Within ML-RPBE, the (100) surface of MoCrRuPt (Pmmm) is found to have a RPBE adsorption energy of HCOO of -1.8 eV. Within an ML model of the study of adsorption in HSE06+D4 (starting from r2SCAN+rVV10's structures), the (11-20) surface of Zn7Hg2 (P-3m1) is found to have a hydrogen adsorption energy E_ads at the HSE06-D4 level of 0.3 eV.